These calculated values have been blurred a little, so none is exact

monoclinic ZrO2 (P21/c), Y on Zr's site next to a vacancy of O by approximate HSE06 (remark: at or just beyond a band edge in HSE06) -> transition level above valence band (-1/-2) 5.58 eV
zinc-blende ZnTe, complex formed by Cl at the Te position and Cl at the Te position by approximate HSE06 (remark: the host may rearrange around Cl_Te–Cl_Te(0)) -> transition level above valence band (+2/0) 1.2 eV
monoclinic HfO2 (P21/c), Si on Hf's site next to Y on Hf's site by approximate HSE06 (remark: the host may rearrange around Si_Hf–Y_Hf(+1)) -> transition level above valence band (+2/+1) 0.3 eV
hafnium silicate (HfSiO4) (I4_1/amd, tetragonal), complex formed by Al at the Si position and Al at the Si position by approximate HSE06 (remark: the host may rearrange around Al_Si–Al_Si(+2); the host may rearrange around Al_Si–Al_Si(+1)) -> transition level above valence band (+2/+1) 0.22 eV
periclase (magnesium oxide), N at the O position by approximate HSE06 -> transition level above valence band (+3/+1) 0.02 eV
rutile titanium dioxide, Ga at the Ti position by approximate HSE06 (remark: sensitive to the host's soft mode) -> transition level above valence band (+1/0) 0.44 eV
2H-MoS2 (P63/mmc), C on S's site next to Ta on Mo's site by approximate HSE06 -> transition level above valence band (-1/-2) 0.97 eV
ZrSiO4 (I41/amd), P on Si's site next to P on Si's site by approximate HSE06 -> transition level above valence band (+2/0) 5.86 eV
α-aluminum oxide, complex formed by Ti at the Al position and La at the Al position by approximate HSE06 -> transition level above valence band (+2/+1) 0.37 eV
diamond cubic silicon, vacancy by approximate HSE06 -> transition level above valence band (+1/0) 0.45 eV
wurtzite GaN (P63mc), interstitial H next to interstitial N by approximate HSE06 -> transition level above valence band (+2/+1) 0.57 eV
cubic Y2O3 (Ia-3), N on O's site next to interstitial H by approximate HSE06 (remark: the host may rearrange around N_O–H_i(+5); N_O–H_i(+5) may not be converged) -> transition level above valence band (+5/+4) 1.54 eV
beta-gallium(III) oxide (C2/m, monoclinic), Be at the Ga position by approximate HSE06 -> transition level above valence band (+1/0) 0.19 eV
HZO (HfZrO4) (Pc, monoclinic), complex formed by La at the Hf position and F at the O position, ordered mixed crystal by approximate HSE06 -> transition level above valence band (+1/0) 0.77 eV
zinc-blende gallium arsenide (F-43m, cubic), complex formed by Se at the As position and Ga on the As site by approximate HSE06 -> transition level above valence band (+1/0) 0.59 eV
4H-SiC (P63mc), Mg on Si's site next to P on Si's site by approximate HSE06 -> transition level above valence band (+1/0) 0.57 eV
low quartz (silica), complex formed by S at the O position and Ga at the Si position by approximate HSE06 (remark: Ga_Si–S_O(+3) has rearranged away from the named sites; Ga_Si–S_O(+3) may not be converged) -> transition level above valence band (+3/+2) 0.77 eV